Rough figures, taken from calculations and perturbed at random.

In the approximate r²SCAN description of B on Ga's site next to Si on As's site in zinc-blende GaAs (F-43m) (remark: B_Ga–Si_As(-1) can rearrange into a lower defect), the E_bind (B_Ga[0] + Si_As[-1] → (B_Ga-Si_As)[-1], energy cost of separating the pair) is 0.60 eV.
For W_Hf-V_Zr in HfZrO4 (Pc, #7, compositionally ordered alloy) (remark: some electrons of W_Hf–v_Zr(-8) may be the host's own; W_Hf–v_Zr(-8) may not be converged; the host may rearrange around W_Hf–v_Zr(-8); some electrons of W_Hf(-4) may be the host's own; v_Zr can rearrange into a lower defect; a level of W_Hf–v_Zr may be missing), approximate PBE0 gives the E_bind (W_Hf[-4] + V_Zr[-4] → (W_Hf-V_Zr)[-8], energy cost of separating the pair) as about -1.5 eV.
The short answer is that the approximate PBE0 E_bind (La_Hf[-1] + V_O[-1] → (La_Hf-V_O)[-2], energy cost of separating the pair) for La_Hf-V_O in monoclinic HfO2 (P21/c, #14) is about 0.6 eV.
For C_Si-C_Si in alpha-quartz SiO2 (P3221, #154), we find the approximate HSE06 E_bind (C_Si[0] + C_Si[+1] → (C_Si-C_Si)[+1], energy cost of separating the pair) to be 0.9 eV.
Next is P on Ge's site next to P on Ge's site in alpha-quartz GeO2 (P3121) (remark: the host may rearrange around P_Ge–P_Ge(0); the host may rearrange around P_Ge(-1)), where approximate HSE06 puts the E_bind (P_Ge[-1] + P_Ge[+1] → (P_Ge-P_Ge)[0], energy cost of separating the pair) at 1.60 eV.
Turning to Sc_Al-N_i in AlN, the approximate r²SCAN E_bind (Sc_Al[0] + N_i[-1] → (Sc_Al-N_i)[-1], energy cost of separating the pair) amounts to about 0.88 eV.
For F_O-Hf_Ge in alpha-quartz GeO2 (P3121, #152) (remark: F_O–Hf_Ge(-1) has rearranged away from the named sites), the E_bind (F_O[-1] + Hf_Ge[0] → (F_O-Hf_Ge)[-1], energy cost of separating the pair) at the approximate HSE06 level of theory is 0.6 eV.
This section concerns C on Si's site next to interstitial F in 4H-SiC (P63mc) (remark: C_Si–F_i can rearrange into a lower defect), whose E_bind (Fermi level at the conduction band minimum, energy cost of separating the pair) in approximate HSE06 is 0.05 eV.
